Neural-network predictions:

formula  space group  method  shear modulus μ [GPa]
Zr3InAl2  P4/mmm  ML-r2SCAN  59
SrZrZn$_8$NiRh  F$\bar{4}$3m  ML-r2SCAN  56